Estimated by a model fitted to DFT

1. monoclinic HfO2 (P21/c), F on O's site next to interstitial Mn: surrogate HSE06 (remark: shallow levels aren't counted) E_CBM - E(-1/-2) 0.27 eV
2. zinc-blende Si₀.₅Ge₀.₅, Lu-S pair (Lu_{Si}–S_{Si}), an ordered alloy: estimated HSE06 (remark: shallow levels aren't counted) E_CBM - E(0/-1) 0.18 eV
3. zincite (ZnO), Si-Cr pair (Si_{Zn}–Crᵢ): ML-predicted HSE06 (remark: shallow levels aren't counted) E_CBM - E(+2/+1) 0.09 eV
4. bixbyite In₂O₃ (Ia3̄), Al-S pair (Al_{In}–S_{O}): ML-predicted HSE06 (remark: shallow levels aren't counted) E_CBM - E(+4/+2) 1.59 eV